Estimated by a model fitted to DFT

rutile SnO2 (P42/mnm), La on Sn's site next to interstitial Na / ML-predicted HSE06 / neutral-state association energy: 2.7 eV
alpha-quartz SiO2 (P3221), Hf_Si-Sr_Si complex / ML-estimated HSE06 / binding energy when E_F lies at mid-gap: 0.11 eV
4H-SiC, first-neighbour pair formed by the Sr-on-Si substitution and the Si monovacancy / ML-estimated HSE06 / energy gain upon Sr_Si(0) + v_Si(0) → Sr_Si–v_Si(0): 2.65 eV
Si2N2O (Cmc21), Fe_Si-Ga_Si complex / ML-predicted HSE06 (remark: shallow levels aren't counted) / location of ε(-1/-2) above the valence band edge: 2.05 eV
wurtzite ZnO (P63mc), complex of one Mg atom in place of a host Zn atom and N at a site normally held by O at nearest-neighbour separation / ML-HSE06 (remark: shallow levels aren't counted) / +3/0 thermodynamic level below the CBM: 2.08 eV
zinc-blende ZnSe, Ge_Zn-N_i pair / estimated HSE06 (remark: shallow levels aren't counted) / transition level above valence band (+1/-1): 1.9 eV
rutile GeO2, Li substituting for Ge directly beside substitutional Ti on the Ge site / ML-estimated HSE06 (remark: shallow levels aren't counted) / transition level above valence band (0/-1): 0.89 eV
monoclinic HfO2 (P21/c), Li on Hf's site next to Sn on Hf's site / estimated HSE06 / binding energy (positive if they attract) (between neutral defects): 0.25 eV